- W(110) on GaN(10−10) (wurtzite structure): ML-r²SCAN+rVV10 with HSE06 band edges electron barrier 1.1 eV
- yttrium hafnium phosphide YHf₂P₃ [P3̄m1], (101̄2) face: an ML model of the study of adsorption in HSE06+D4 (starting from r²SCAN's structures) adsorption energy of H by HSE06+D4 0.0 eV